At the ML-r²SCAN+rVV10 level, the (100) TeOF$_{2}$ surface (Pca2$_{1}$, no. 29) shows a γ$_{surf}$ of 0.32 J m-2. According to ML-r2SCAN, scandium magnesium rhodium arsenide (Sc$_{2}$MgRh$_{4}$As$_{3}$) (P-4m2, no. 115) has a B$_{0}$ of 147 GPa.